Estimated by a model fitted to DFT

formula; method; remark; work of separation [J/m2]
VN(100) deposited on TiAlN2(110) [rock salt (100)]; ML-estimated r²SCAN+rVV10; -; 3.7
I4/m Nb21S8(110) on P63/mmc Nd(0001); ML-estimated r²SCAN+rVV10; -; 2.8
P63/mmc AlTi4N3(0001) on F-43m CdSe(100); ML-estimated r²SCAN+rVV10; this method failed a lab check: work of separation; 2.7
Co2Si(101) deposited on Sn2S3(101); ML-estimated r²SCAN+rVV10; this method failed a lab check: work of separation; 1.9
Cu3Al(021) deposited on Ag(100); ML-estimated r²SCAN+rVV10; -; 2.3
I41/amd GdVO4(100) on Fm-3m Rb2SnCl6(111); ML-estimated r²SCAN+rVV10; -; 0.5
Ni3Si(100) deposited on NbIr3(100); ML-estimated r²SCAN+rVV10; -; 5.5
Fd-3m LaMg2(100) on I4/mcm Ba3TiS5(001); ML-estimated r²SCAN+rVV10; this method failed a lab check: work of separation; 1
MoSi2(001) deposited on LaOCl(001); ML-estimated r²SCAN+rVV10; this method failed a lab check: work of separation; 0.3
BaTe(100) deposited on WSe2(0001); ML-estimated r²SCAN+rVV10; -; 0.3
Fd-3m HfMo2(110) on F-43m SiGe(110); ML-estimated r²SCAN+rVV10; this method failed a lab check: work of separation; 4.3
Fm-3m YSb(100) on I4/mmm Ba2ZrS4(001); ML-estimated r²SCAN+rVV10; this method failed a lab check: work of separation; 0.6